Estimated by a model fitted to DFT

ML-predicted r²SCAN+rVV10 gives P-6m2 MoP(0001) on R32 Ni3Se2(01-12) a work of separation (WoS) of 3.27 J/m^2.
ML-predicted r²SCAN+rVV10 gives TaO2(100) (P42/mnm) on MgAg(110) (Pm-3m) a work of separation (WoS) of 1.01 J/m^2.
ML-predicted r²SCAN+rVV10 gives PdF4(100) (Fdd2) on CdTe(111)A (F-43m) a work of separation (WoS) of 3.06 J/m^2.
ML-predicted r²SCAN+rVV10 predicts that Ce(111) on N-ended Ta2N(−12−11) (ε-Fe2N structure) (remark: this method has passed no lab check, and failed one on pairs that react) has an interfacial cleavage energy of 3.28 J/m^2.
ML-predicted r²SCAN+rVV10 gives Rh2P(100) (Fm-3m) on Mo3Si(100) (Pm-3n) a work of separation (WoS) of 5.1 J/m^2.
ML-predicted r²SCAN+rVV10 gives the interface between AgMg(110) and MgTiO3(10−14) (remark: this method failed a lab check: a work of adhesion's change between two substrates) an interfacial cleavage energy of 0.82 J/m^2.
ML-predicted r²SCAN+rVV10 gives YCo5(10-10) (P6/mmm) on Pt2Ge(11-21) (P-62m) a work of separation (WoS) of 3.37 J/m^2.
ML-predicted r²SCAN+rVV10 predicts that PbTiO3(100) (Pm-3m) on BaTiO3(010) (Amm2) has a work of separation (WoS) of 1.45 J/m^2.
ML-predicted r²SCAN+rVV10 predicts that F-43m ScNiBi(110) on Pnma GaO2H(100) has a work of separation (WoS) of 0.66 J/m^2.
ML-predicted r²SCAN+rVV10 gives Pnma IrGe(001) on R-3 La4Ti3O12(10-14) (remark: this method failed a lab check: work of separation) a work of separation (WoS) of 1.21 J/m^2.
ML-predicted r²SCAN+rVV10 gives Gd3NbO7(010) (Cmcm) on BaGeF6(10-10) (R-3m) a work of separation (WoS) of 1.14 J/m^2.
ML-predicted r²SCAN+rVV10 gives CoAl(110) (Pm-3m) on Ir3Ge7(110) (Im-3m) a work of separation (WoS) of 3.16 J/m^2.
ML-predicted r²SCAN+rVV10 predicts that Tm2O3(110) (Ia-3) on Bi4Si3O12(110) (I-43d) has a work of separation (WoS) of 1.4 J/m^2.
ML-predicted r²SCAN+rVV10 gives I4/mcm Hf2Ge(101) on P21212 Pd7Se4(100) a work of separation (WoS) of 3.29 J/m^2.
ML-predicted r²SCAN+rVV10 gives the interface between V(110) and O-ended PtCoO2(0001) (remark: this method has passed no lab check, and failed one on pairs that react) an interfacial cleavage energy of 6.21 J/m^2.
ML-predicted r²SCAN+rVV10 predicts that FeP2(010) (Pnnm) on Cu3TaS4(110) (P-43m) has a work of separation (WoS) of 0.86 J/m^2.
ML-predicted r²SCAN+rVV10 gives Ti3O(0001) (P-31c) on TiRe(110) (Pm-3m) a work of separation (WoS) of 5.1 J/m^2.
ML-predicted r²SCAN+rVV10 gives ErMg(110) (Pm-3m) on Ta2GaC(0001) (P63/mmc) a work of separation (WoS) of 3.4 J/m^2.
ML-predicted r²SCAN+rVV10 gives WSi2(110) (I4/mmm) on RbLuSe2(11-20) (R-3m) (remark: this method failed a lab check: work of separation) a work of separation (WoS) of 1.12 J/m^2.
ML-predicted r²SCAN+rVV10 predicts that P6/mmm VB2(10-11) on Fm-3m Pb(111) has a work of separation (WoS) of 1.45 J/m^2.
ML-predicted r²SCAN+rVV10 predicts that CoSn2(101) (I4/mcm) on Sr2Sn(100) (Pnma) (remark: this method failed a lab check: work of separation) has a work of separation (WoS) of 1.12 J/m^2.
ML-predicted r²SCAN+rVV10 gives Cu2ZnSnS4(001) (I-4) on BeSe(100) (F-43m) a work of separation (WoS) of 1.83 J/m^2.
ML-predicted r²SCAN+rVV10 gives the interface between Cu(111) and CeO2(110) (remark: this method failed a lab check: a work of adhesion's change between two substrates) an interfacial cleavage energy of 1.24 J/m^2.
ML-predicted r²SCAN+rVV10 predicts that FeCo(110) (Pm-3m) on Ba2Nb5O9(001) (P4/mmm) has a work of separation (WoS) of 2.17 J/m^2.